Surrogate-model predictions

Crystal & Method & Remark & Ideal work of separation [J/m2] \\
\hline
Fm-3m ThSe(100)/R3m InSe(0001) interface & ML-r2SCAN+rVV10 & this method failed a lab check: work of separation & 0.39 \\
P6/mmm TiB2(10-11)/Cmcm BaPd(010) interface & ML-r2SCAN+rVV10 & - & 1.43 \\
P6_3/mmc Zr(10-10)/R-3c Cr2O3(01-12) interface & ML-r2SCAN+rVV10 & this method failed a lab check: work of separation & 4.06 \\
I4/mcm CuAl2(211) on Pm-3m MgAg(110) & ML-r2SCAN+rVV10 & - & 2.07 \\
Fd-3m NdPt2(100)/Cmc2_1 Gd3GaO6(110) interface & ML-r2SCAN+rVV10 & this method failed a lab check: work of separation & 1.86 \\
I4/mmm TiGa3(112)/P2_1/c MoO2(10-1) interface & ML-r2SCAN+rVV10 & - & 1.94 \\
P6_222 NbGe2(10-10)/R-3m ScAlCO(01-12) interface & ML-r2SCAN+rVV10 & this method failed a lab check: work of separation & 1.51 \\
Pnnm NiSb2(101)/Fm-3m InTe(110) interface & ML-r2SCAN+rVV10 & - & 0.87 \\
P-42_1c Pd4S(100)/Pnnm CuSe2(010) interface & ML-r2SCAN+rVV10 & - & 1.94 \\
Ce(111)/Co-ended CoSi(111) stack & ML-r2SCAN+rVV10 & this method has passed no lab check, and failed one on pairs that react & 3.33 \\
R-3m RbSmS2(0001)/R-3m NiBr2(0001) interface & ML-r2SCAN+rVV10 & - & 0.2 \\
R-3 CaSnO3(0001)/P-4m2 Ga2AsP(100) [zincblende (110)] interface & ML-r2SCAN+rVV10 & - & 0.41 \\